monolayer MoTe2/Fe (100) / ML-r2SCAN+rVV10 / unrelaxed interfacial cleavage energy: 1.21 J/m^2
monolayer α-In2Se3 (octahedral In down)/VS2 / ML-r2SCAN+rVV10 / unrelaxed interfacial cleavage energy: 0.25 J/m^2
monolayer Bi2Se3/Tl (0001) / ML-r2SCAN+rVV10 / unrelaxed interfacial cleavage energy: 0.52 J/m^2
monolayer GeS/Os (0001) / ML-r2SCAN+rVV10 / unrelaxed interfacial cleavage energy: 2.40 J/m^2
monolayer WS2/RuAl (110) / ML-r2SCAN+rVV10 / unrelaxed interfacial cleavage energy: 1.36 J/m^2
monolayer PbI2/Tl (0001) / ML-r2SCAN+rVV10 / unrelaxed interfacial cleavage energy: 0.27 J/m^2
monolayer WSi2N4/Ru (0001) / ML-r2SCAN+rVV10 / unrelaxed interfacial cleavage energy: 0.50 J/m^2
monolayer h-BN/Ni (110) / ML-r2SCAN+rVV10 / unrelaxed interfacial cleavage energy: 0.89 J/m^2
monolayer PtTe2/V (110) / ML-r2SCAN+rVV10 / unrelaxed interfacial cleavage energy: 2.19 J/m^2
monolayer arsenene on Ru(0001) / ML-r2SCAN+rVV10 / unrelaxed interfacial cleavage energy: 2.04 J/m^2
monolayer HfSe2/Cr (110) / ML-r2SCAN+rVV10 / unrelaxed interfacial cleavage energy: 1.88 J/m^2
monolayer SnSe2/TaS2 / ML-r2SCAN+rVV10 / unrelaxed interfacial cleavage energy: 0.25 J/m^2
monolayer PtSe2/Ag (110) / ML-r2SCAN+rVV10 / unrelaxed interfacial cleavage energy: 0.93 J/m^2
monolayer TiS3/AuIn2 (111) / ML-r2SCAN+rVV10 / unrelaxed interfacial cleavage energy: 0.55 J/m^2
monolayer α-In2Se3 (tetrahedral In down)/TiC (100) / ML-r2SCAN+rVV10 / unrelaxed interfacial cleavage energy: 0.34 J/m^2
monolayer PtS2/Cd (0001) / ML-r2SCAN+rVV10 / unrelaxed interfacial cleavage energy: 0.58 J/m^2
monolayer ZrSe2/Sb (01-12) / ML-r2SCAN+rVV10 / unrelaxed interfacial cleavage energy: 0.36 J/m^2
monolayer SnS2 on 1T-TaSe2 / ML-r2SCAN+rVV10 / unrelaxed interfacial cleavage energy: 0.24 J/m^2
monolayer GaTe/AuAl2 (111) / ML-r2SCAN+rVV10 / unrelaxed interfacial cleavage energy: 0.44 J/m^2
monolayer Sb2Te3/AuAl2 (111) / ML-r2SCAN+rVV10 / unrelaxed interfacial cleavage energy: 0.79 J/m^2
monolayer Bi2Se3/Mg (0001) / ML-r2SCAN+rVV10 / unrelaxed interfacial cleavage energy: 2.07 J/m^2
monolayer PbI2 on Ti(0001) / ML-r2SCAN+rVV10 / unrelaxed interfacial cleavage energy: 3.08 J/m^2
monolayer MoSSe (Se side down)/Cu3Au (111) / ML-r2SCAN+rVV10 / unrelaxed interfacial cleavage energy: 0.75 J/m^2
monolayer GaSe/PtTe / ML-r2SCAN+rVV10 / unrelaxed interfacial cleavage energy: 0.28 J/m^2
monolayer WS2/TiN (100) / ML-r2SCAN+rVV10 / unrelaxed interfacial cleavage energy: 0.66 J/m^2
monolayer Bi2Te3/1T-TaS2 / ML-r2SCAN+rVV10 / unrelaxed interfacial cleavage energy: 0.28 J/m^2
monolayer WSSe (Se side down) on Tl(10-10) / ML-r2SCAN+rVV10 / unrelaxed interfacial cleavage energy: 0.37 J/m^2
monolayer Sb2Te3 on Os(0001) / ML-r2SCAN+rVV10 / unrelaxed interfacial cleavage energy: 2.02 J/m^2
monolayer HfSe2 on VN(100) / ML-r2SCAN+rVV10 / unrelaxed interfacial cleavage energy: 0.64 J/m^2
monolayer ZrSe3/Rh (111) / ML-r2SCAN+rVV10 / unrelaxed interfacial cleavage energy: 2.16 J/m^2
monolayer HfS2/Cu (111) / ML-r2SCAN+rVV10 / unrelaxed interfacial cleavage energy: 0.96 J/m^2